Within ML-r²SCAN+rVV10, the GdVO4(110)/Nb(100) interface (remark: this method failed a lab check) is found to have a work per unit area to separate the interface into two free surfaces of 2.21 J m-2.

Within ML-r²SCAN+rVV10, Fe(110) on Al-terminated Ti2AlN(0001) (remark: this method failed a lab check) is found to have a reversible work per unit area to separate the interface into two free surfaces of 3.97 J m-2.

Within ML-r²SCAN+rVV10 with HSE06 band edges, monolayer PbI2 on Pb(100) (remark: this method failed a lab check) is found to have an n-type SBH of -0.24 eV.

TiAl(101) on TaC(110) (rock salt structure) was studied in ML-r²SCAN+rVV10 (remark: this method failed a lab check), where its reversible work per unit area to separate the interface into two free surfaces equals 4.55 J m-2.